formula & space group & method & refractive index \\
\hline
Mn$_{2}$TiCrO$_{6}$ & No. 1 & ML-r2SCAN+U and HSE06 & 2.31 \\
Zr2Ru3Sb2 & R3m & ML-r²SCAN & 4.82 \\
Hg$_{3}$AsS$_{4}$Br & No. 186 & ML-r2SCAN and r2SCAN+rVV10 & 2.59 \\
CsMn$_{3}$AlS$_{5}$ & No. 140 & ML-HSE06 & 2.12 \\
NASICON-type AgTi$_{2}$(PO$_{4}$)$_{3}$ & - & ML-HSE06 & 1.86 \\
TeCl$_{3}$ & No. 2 & ML-HSE06 & 2.15 \\
CdAl$_{2}$Se$_{4}$ & No. 121 & ML-r2SCAN, of the electrons alone, at long wavelengths & 2.37 \\
ZnAl2GeAs4 & I-42m & ML-r2SCANh, of the electrons alone, at long wavelengths & 3.10 \\